ML-DFT-r2SCAN gives the YB₁₂–GaAs(110) interface an interfacial energy of 1.68 J/m^2.
ML-r2SCAN+rVV10 gives P2S3 (P21/c) an average LTC at 300 K excluding isotope scattering, from r2SCAN Boltzmann transport calculations of 4.4 W/(m K).
ML-DFT-HSE06 predicts that NiHgPt2F12 (P-1) has a high-frequency dielectric constant of 2.89.
ML-DFT-r2SCAN predicts that LiP2WO12 (C2) has an electron effective mass m* of 17.0 m_0.
ML-r2SCAN+U predicts that Cs₂Ni₂PaO₆ (P2₁/m, No. 11) has a hole effective mass m_h* of 3.00 m_0.
ML-DFT-r2SCAN predicts that Ba₄Y₆O₁₃ (Iba2, No. 45) has a r2SCAN electronic dielectric constant of 3.83.
ML-r2SCAN+rVV10 gives P63mc PbI2(0001) [4H polytype] on Fm-3m MnO(100) (remark: this method failed a lab check) a work of separation (WoS) of 0.32 J/m^2.
ML-DFT-r2SCAN gives AgZn₂AlTe₄ (I4̄2m, No. 121) a hole effective mass m_h* of 0.58 m_0.
ML-DFT-r2SCAN gives the Mg impurity in Ag at T = 500 K a grain-boundary segregation free energy ΔG_seg of -0.14 eV.
ML-DFT-r2SCAN gives Sr₂Sc₄Fe₅CuPt₁₂ (P3m1, No. 156) an intraband plasma frequency of 2.75 eV.
ML-r2SCAN+rVV10 gives Cs₂KRbZn₄Sb₄ (C2/m, No. 12) a hole effective mass m_h* of 0.39 m_0.
ML-DFT-r2SCAN gives a-Si₃₄.₅B₃O₄₀.₆N₂₁.₉ (remark: a learned potential made the glass) a zero-frequency dielectric constant of 5.17.
ML-DFT-r2SCAN predicts that Ni₂SiAs (Pbca, No. 61) has a ΔE_f of -0.34 eV/atom.
ML-r2SCAN+D3 predicts that a-Ga-Sb-Si (27 at.% Sb and 14 at.% Si, balance Ga) (remark: a learned potential made the glass) has an energy of formation of -0.25 eV/atom.
ML-DFT-PBEsol predicts that the (12-32) surface of Sr3IrO6 (R-3) has a surface energy of 0.94 J/m^2.
ML-r2SCAN and r2SCAN+rVV10 predicts that Sr₂CaAl₂P₄ (C2/m, No. 12) has a high-frequency dielectric constant of 7.93.